Compound	Space group	Case	Method	Remark	Result
copper	Fm-3m	dilute Mn impurity	ML-r2SCAN	-	solution energy relative to the elemental solute 0.16 eV
interface between Ti3Ir and AlN(000-1)	-	-	ML-r2SCAN with HSE06 band edges	this method failed a lab check	electron barrier height 1.61 eV
non-crystalline ZrAuSiH (atomic ratio Zr:Au:Si:H = 16:9:42:33, 1.908 g/cm3)	-	-	ML-r2SCAN+rVV10	a learned potential made the glass	Young's modulus of elasticity 77 GPa
TiCoO2(O2)	P-1	-	ML-HSE06	-	estimated band gap 2.30 eV
P-4m2 HgCdTe2(001) [zincblende (100)] on I-4 Cu2ZnSnS4(100)	-	-	ML-r2SCAN+rVV10 with HSE06 band edges	-	band offset VBM(HgCdTe2) − VBM(Cu2ZnSnS4) 0.72 eV
magnesium orthosilicate	P-3m1	Ni substitutional on Si, at the chemical potential limit most favorable to the defect	ML-r2SCAN with HSE06 band edges	further charges may be stable	ΔH_f (E_F = E_VBM + E_g/2) 1.55 eV
Zn0.125Cd0.8125Mg0.0625Se/In0.5Ga0.5As0.875Sb0.125 heterojunction (substrate: GaSb(001))	-	-	ML-HSE06 + SOC	this method failed a lab check	band offset CBM(In0.5Ga0.5As0.875Sb0.125) − CBM(Zn0.125Cd0.8125Mg0.0625Se) -0.29 eV
Au6ZnSn2	Cmmm	(132) surface	ML-r2SCAN	-	workfunction 4.64 eV
AlSiS3	Im-3m	Si on Al's site	ML-r2SCAN+rVV10 with HSE06 band edges	further charges may be stable	charge-state transition level (+/0) referenced to the VBM 2.12 eV
K2FeAlO4	I-4	(001) surface, from the bulk band edges	ML-HSE06	-	VBM depth below vacuum 5.30 eV
Nb(110) on top of Ba3P4(110)	-	-	ML-r2SCAN+rVV10	this method failed a lab check	ideal work of separation (W_sep) 2.35 J/m^2
Sr dissolved in Co (hcp) at 650 K	-	-	ML-r2SCAN	-	free energy of grain boundary segregation -1.86 eV
Tc2GaAlGe2	P4mm	-	ML-r2SCAN	-	bulk modulus K 188 GPa
Cmcm Y3Ge4(001) on R-3 ScCl3(0001)	-	-	ML-r2SCAN+rVV10 with HSE06 band edges	this method failed a lab check	electron barrier height 0.68 eV
non-crystalline GeTeSeS (atomic ratio Ge:Te:Se:S = 36:38:16:10)	-	-	ML-r2SCAN+rVV10	a learned potential made the glass	Young's modulus of elasticity 21.9 GPa
non-crystalline Si–Ca–O–N (24.4 at.% Si, 20 at.% Ca, 29.5 at.% O and 26.2 at.% N)	-	-	ML-r2SCAN with HSE06's shift	a learned potential made the glass; this method failed a lab check	estimated Tauc gap energy E_T 4.76 eV
Na2LiU2AgSe6	I-42d	-	ML-r2SCAN+rVV10	-	hole effective mass m_h* 3.5 m_0
AlV(PO4)2F2	P-1	for T = 300 K	ML-r2SCAN+U	-	lattice thermal conductivity κ_l in the absence of isotopic disorder 8.0 W m⁻¹ K⁻¹
SrCo4Al2	I4/mcm	-	ML-r2SCAN	-	heat of formation -0.09 eV atom⁻¹
HfCN3	P-1	-	ML-HSE06	without LO-TO splitting	highest phonon wavenumber at q = 0 (without LO–TO splitting) 2060 cm-1
Co2Ni6Cu2H5	R-3m	-	ML-PBEsol	-	heat of formation -0.02 eV atom⁻¹
non-crystalline Si–Sc–O–N (30.7 at.% Si, 7.2 at.% Sc, 41.6 at.% O and 20.5 at.% N)	-	-	ML-HSE06	a learned potential made the glass	estimated E_gap (incl. tail states) 4.30 eV
Al38VN39	Cm	temperature: 300	ML-r2SCAN	-	isotopically pure average lattice thermal conductivity at 300 K (r2SCAN, BTE) 93 W m⁻¹ K⁻¹
Li3Fe3N4	I-42m	(110) surface	ML-r2SCAN	-	VBM depth below vacuum 3.29 eV